Calculated results with some random noise added

approximate HSE06 run on ferroelectric orthorhombic HfO2, Al on the Hf site paired with Ta on the Hf site (remark: the host may rearrange around Al_Hf(+1)) finished: energy released by the reaction Al_Hf(+1) + Ta_Hf(+1) → Al_Hf–Ta_Hf(+2) = -0.01 eV
approximate HSE06 run on wurtzite GaN, Be at a Ga site next to Li substituting for Ga finished: binding energy of the complex formed via Be_Ga(-1) + Li_Ga(-1) → Be_Ga–Li_Ga(-2) = 0.03 eV
approximate HSE06 run on 4H-SiC [P63mc], Mg at a Si site paired with interstitial H finished: binding energy (positive if they attract) (Mg_Si(0) + H_i(+1) → Mg_Si–H_i(+1)) = 1.1 eV
approximate HSE06 run on monoclinic ZrO2 [P21/c], Cl on O's site next to a vacancy of Zr (remark: Cl_O–v_Zr can rearrange into a lower defect; the host may rearrange around v_Zr(-2); v_Zr can rearrange into a lower defect) finished: binding energy of the pair in charge state -1 = 3.46 eV
approximate HSE06 run on silicon, Se_Si-V_Si complex finished: fixed-charge binding energy (q = 0) = 2.73 eV
approximate HSE06 run on Hf0.5Zr0.5O2 in hafnia's polar orthorhombic form, with Hf and Zr in alternate (001) planes, Sc on Hf's site next to Y on Zr's site finished: binding energy (positive if they attract) (Sc_Hf(0) + Y_Zr(0) → Sc_Hf–Y_Zr(0)) = 0.4 eV
approximate HSE06 run on wurtzite AlN [P63mc], oxygen replacing a nitrogen atom paired with the nitrogen vacancy finished: binding energy (positive if they attract) (O_N(-1) + v_N(-1) → O_N–v_N(-2)) = 1.18 eV
approximate HSE06 run on InGaZnO4 [P2/m], complex of a Li atom occupying a Zn site and a vacancy on the O site, an ordered alloy finished: fixed-charge binding energy for Li_Zn(-1) + v_O(0) → Li_Zn–v_O(-1) = -0.53 eV